Q: What does ML-r2SCAN give for Mg$_{6}$Zn$_{2}$Ni in Immm?
A: The rms Fermi velocity is 7.4 ×10⁵ m/s.

Task: estimate the ML-r2SCAN result for Sc$_{2}$Mn$_{7}$VB$_{2}$ in R$\bar{3}$m.
Answer: lowest plasma frequency 1.6 eV

Task: estimate the ML-r2SCAN result for BeAl4CoO8 in P21/m.
Answer: magnetisation 0.00 T

Q: What does ML-r2SCAN give for Ta$_{6}$Nb$_{8}$Zn$_{2}$AgSn$_{4}$ in I$\bar{4}$3m?
A: The unscreened plasma energy of free electrons is 2.5 eV.

Q: What does ML-r2SCAN give for Sr$_{3}$PrTeF$_{7}$ in Imm2?
A: The highest longitudinal phonon frequency at gamma is 426 cm-1.

Q: What does ML-r²SCAN+U give for LaMgCrCu$_{2}$BO$_{8}$ in Pnma?
A: The minimum lattice thermal conductivity is 1.6 W/(m K).

Q: What does ML-r2SCAN give for NiPtP in Pmn2$_{1}$?
A: The interband ε2 (1.25 eV) is 26.

Q: What does ML-r2SCAN give for Mg2Ni6GePd2 in Pmmm?
A: The interband ε2 (2 eV) is 19.

Task: estimate the ML-r2SCAN result for Y$_{4}$MgPd$_{3}$ in P4$_{2}$/mnm.
Answer: interband ε2 (2 eV) 10

Q: What does ML-r2SCAN give for MgGaTiN$_{3}$ in P$\bar{1}$?
A: The vibrational free energy (200 K) is 70 meV/atom.

Q: What does ML-r2SCAN give for Mn$_{2}$Ga$_{2}$AgIr in P1?
A: The magnetisation is 0.00 T.

Q: What does ML-HSE06 give for Mg$_{2}$BaN in Pmmn?
A: The density is 3.1 g/cm³.

Task: estimate the ML-r2SCAN result for Rh$_{6}$ZnGa$_{5}$ in Cmmm.
Answer: resistivity times mean free path along best axis 19 ×10⁻¹⁶ Ω m²

Q: What does ML-r2SCAN give for V$_{3}$NbMn$_{2}$ in P4/mmm (remark: probably metallic, and in good metals electrons carry most of the heat)?
A: The minimum lattice thermal conductivity is 1.2 W/(m K).

Q: What does ML-r2SCAN give for Ca$_{8}$BiIn$_{15}$O$_{32}$ in R$\bar{3}$m?
A: The cohesive energy is 4.8 eV/atom.

Q: What does ML-r²SCAN shifted to the HSE06 gap give for Tl2Re3O6 in C2/c?
A: The direct absorption at 589 nm is 3 per μm.